Q: What does ML-HSE give for AgCdFeF₆ [No. 163]?
A: The high-frequency dielectric constant is 2.4.

Q: What does ML-r²SCAN+rVV10 with HSE06 band edges give for Fm-3m Co2MnSi(111) on P-3m1 MgBr2(0001) (remark: this method failed a lab check)?
A: The electron Schottky barrier is 0.5 eV.

Q: What does ML-r²SCAN+rVV10 give for Cr₇Ge [No. 229]?
A: The formation energy per atom is 0.0 eV atom⁻¹.

Q: What does ML-r²SCAN+rVV10 give for amorphous Ba40Ga38Sn22 oxide (remark: a learned potential made the glass)?
A: The E is 63 GPa.

Q: What does ML-r²SCAN give for a dilute Co impurity in niobium metal [No. 139]?
A: The dissolution energy from the elemental solute is 0.3 eV.

Task: estimate the ML-r²SCAN+U result for Ba8Sr2Mg2Sc2TeTa2W3O30 [Immm].
Answer: high-frequency dielectric constant 5.0

Q: What does ML-r²SCAN with HSE06 band edges give for Ga on Mg's site in MgCN2 [R-3m] (remark: further charges may be stable)?
A: The donor level (+1/0) above Ev is 3.3 eV.

Q: What does ML-HSE06+SOC give for an Al₀.₈₇₅Ga₀.₁₂₅As₀.₉₃₇₅P₀.₀₆₂₅/GaAs₀.₁₈₇₅P₀.₈₁₂₅ heterostructure, (001) orientation, at the in-plane lattice constant of GaAs (remark: this method failed a lab check)?
A: The valence band step from GaAs₀.₁₈₇₅P₀.₈₁₂₅ to Al₀.₈₇₅Ga₀.₁₂₅As₀.₉₃₇₅P₀.₀₆₂₅ is -0.3 eV.